Calculated results with some random noise added

ZnTe in F-43m, V_Te-V_Te complex | approximate HSE06 (remark: v_Te–v_Te can rearrange into a lower defect) | transition level above valence band (+4/+2) 0.13 eV
YF3, Br_i with charge -1, orthorhombic | approximate HSE06 | kinetic barrier to long-range diffusion (within the (1 0 0) plane) 1.01 eV
A-type La2O3, H_i defect immediately neighbouring Y occupying one La site | approximate HSE06 | binding energy for all-neutral constituents -0.71 eV
3C-SiC in F-43m, B on C's site next to B on C's site | approximate HSE06 | pair binding energy for a Fermi level at the conduction band's bottom -0.52 eV
orthorhombic Si2N2O, Sb interstitial in charge state +1 | approximate HSE06 | activation energy for migration (along [0 0 1]) 1.33 eV
monoclinic HfO2, N on O's site next to interstitial Cu | approximate HSE06 (remark: N_O–Cu_i(+5) may not be converged) | thermodynamic charge transition level (+5/+4) from the valence band 1.04 eV
α-Al2O3 in R-3c, Zn_Al substitution paired with substitutional Zn on the Al sublattice | approximate HSE06 | charge-neutral pair binding energy 0.22 eV
InGaZnO4 in P2/m, zinc in place of one gallium atom, an ordered alloy | approximate HSE06 | position of the +1/0 level above the VBM -0.39 eV
zinc-blende GaAs in F-43m, Be substituting for Ga paired with a Mg atom occupying a Ga site | approximate HSE06 | pair binding energy (Be_Ga(-1) + Mg_Ga(-1) → Be_Ga–Mg_Ga(-2)) -0.34 eV
zinc-blende InP in F-43m, C_P-V_In complex | approximate HSE06 (remark: C_P–v_In(0) can rearrange into a lower defect; C_P–v_In can rearrange into a lower defect) | transition level below conduction band (0/-3) 0.39 eV
hafnon, HfSiO4, vacancy of Hf next to interstitial H | approximate HSE06 (remark: the host may rearrange around v_Hf–H_i(+2); the host may rearrange around v_Hf(+1)) | binding energy (positive if they attract) (v_Hf(+1) + H_i(+1) → v_Hf–H_i(+2)) 1.53 eV
germanium, one Bi atom in place of a host Ge atom next to Bi on the Ge sublattice | approximate HSE06 | binding energy with the Fermi level at the conduction band's bottom 0.27 eV